Surrogate-model predictions

rhombohedral lanthanum aluminate (10-14) deposited on neodymium aluminate (10-14)
functional: ML-predicted r2SCAN+rVV10
work of separation (WoS): 3.67 J m-2